{"formula": "Mo(110) on CaO(001) (rock salt structure)", "xc": "ML-r²SCAN+rVV10", "equilibrium interface separation d_eq [Å]": 2.50}
{"formula": "CoAl(110)–Ca-terminated CaZrO₃(010) (orthorhombic perovskite structure) interface", "xc": "ML-r²SCAN+rVV10", "equilibrium interface separation d_eq [Å]": 2.34}
{"formula": "Li(110)–PtSi(111) (MnP structure) interface", "xc": "ML-r²SCAN+rVV10", "equilibrium interface separation d_eq [Å]": 1.37}
{"formula": "Au(001)–LaPO₄(010) (monazite structure) interface", "xc": "ML-r²SCAN+rVV10", "equilibrium interface separation d_eq [Å]": 2.15}
{"formula": "Ir(001)–VN(001) (rock salt structure) interface", "xc": "ML-r²SCAN+rVV10", "equilibrium interface separation d_eq [Å]": 1.92}
{"formula": "CuPd(110) on Al2O3(11−20) (corundum structure)", "xc": "ML-r²SCAN+rVV10", "equilibrium interface separation d_eq [Å]": 1.84}
{"formula": "Ni(001)–C(001) (diamond structure) interface", "xc": "ML-r²SCAN+rVV10", "equilibrium interface separation d_eq [Å]": 1.68}
{"formula": "Pb(111)–YAlO₃(001) (orthorhombic perovskite structure) interface", "xc": "ML-r²SCAN+rVV10", "equilibrium interface separation d_eq [Å]": 2.55}
{"formula": "Ag(001)–CaCO₃(101̄4) (calcite structure) interface", "xc": "ML-r²SCAN+rVV10", "equilibrium interface separation d_eq [Å]": 2.40}
{"formula": "CuPd(110)–BaO-terminated BaTiO₃(001) (cubic perovskite structure) interface", "xc": "ML-r²SCAN+rVV10", "equilibrium interface separation d_eq [Å]": 2.86}
{"formula": "La(001)–Nb-terminated Nb₂AlC(0001) (211 MAX structure) interface", "xc": "ML-r²SCAN+rVV10", "equilibrium interface separation d_eq [Å]": 2.79}
{"formula": "Os(0001) on B-ended ScB2(11−21) (aluminium diboride structure)", "xc": "ML-r²SCAN+rVV10", "equilibrium interface separation d_eq [Å]": 1.54}
{"formula": "Sb(0001)–IrSi(011) (MnP structure) interface", "xc": "ML-r²SCAN+rVV10", "equilibrium interface separation d_eq [Å]": 2.02}
{"formula": "Al₃Sc(111)–SrMoO₄(001) (scheelite structure) interface", "xc": "ML-r²SCAN+rVV10", "equilibrium interface separation d_eq [Å]": 1.60}
{"formula": "Au(001) on TeO2(101) (paratellurite structure)", "xc": "ML-r²SCAN+rVV10", "equilibrium interface separation d_eq [Å]": 2.37}
{"formula": "Na(110) on PbO(001) (litharge structure)", "xc": "ML-r²SCAN+rVV10", "equilibrium interface separation d_eq [Å]": 3.21}
{"formula": "Sn(100)–CaO(001) (rock salt structure) interface", "xc": "ML-r²SCAN+rVV10", "equilibrium interface separation d_eq [Å]": 2.86}
{"formula": "W(110)–RhSi(110) (FeSi structure) interface", "xc": "ML-r²SCAN+rVV10", "equilibrium interface separation d_eq [Å]": 1.82}
{"formula": "CoAl(110) on B-ended VB2(0001) (aluminium diboride structure)", "xc": "ML-r²SCAN+rVV10", "equilibrium interface separation d_eq [Å]": 1.76}
{"formula": "Au(001)–SrHfO₃(001) (orthorhombic perovskite structure) interface", "xc": "ML-r²SCAN+rVV10", "equilibrium interface separation d_eq [Å]": 2.12}
{"formula": "Nb(110)–Pt-terminated PtCoO₂(0001) (delafossite structure) interface", "xc": "ML-r²SCAN+rVV10", "equilibrium interface separation d_eq [Å]": 2.16}
{"formula": "Ti(0001)–Mo₂B(101) (CuAl2 structure) interface", "xc": "ML-r²SCAN+rVV10", "equilibrium interface separation d_eq [Å]": 1.62}
{"formula": "TiN(001) on Ti-ended Ti5Si3(10−11) (Mn5Si3 structure)", "xc": "ML-r²SCAN+rVV10", "equilibrium interface separation d_eq [Å]": 1.83}
{"formula": "Ba(110)–Ti₂N(110) (anti-rutile structure) interface", "xc": "ML-r²SCAN+rVV10", "equilibrium interface separation d_eq [Å]": 2.20}
{"formula": "Tl(0001) on BaO-ended BaZrO3(001) (cubic perovskite structure)", "xc": "ML-r²SCAN+rVV10", "equilibrium interface separation d_eq [Å]": 3.07}
{"formula": "NiAl(110)–WO₂(111) (tugarinovite structure) interface", "xc": "ML-r²SCAN+rVV10", "equilibrium interface separation d_eq [Å]": 1.76}
{"formula": "CuAu(101)–SrF₂(110) (fluorite structure) interface", "xc": "ML-r²SCAN+rVV10", "equilibrium interface separation d_eq [Å]": 2.53}
{"formula": "Pb(111) on Y2SiO5(−111) (X2 oxyorthosilicate structure)", "xc": "ML-r²SCAN+rVV10", "equilibrium interface separation d_eq [Å]": 2.47}
{"formula": "Ga(010)–LiF(001) (rock salt structure) interface", "xc": "ML-r²SCAN+rVV10", "equilibrium interface separation d_eq [Å]": 3.28}
{"formula": "Hf(0001)–SnO₂(101) (rutile structure) interface", "xc": "ML-r²SCAN+rVV10", "equilibrium interface separation d_eq [Å]": 1.04}
{"formula": "TiAl(101) on HfN(110) (rock salt structure)", "xc": "ML-r²SCAN+rVV10", "equilibrium interface separation d_eq [Å]": 2.16}
{"formula": "Ce(111)–Mg₂SiO₄(100) (olivine structure) interface", "xc": "ML-r²SCAN+rVV10", "equilibrium interface separation d_eq [Å]": 2.36}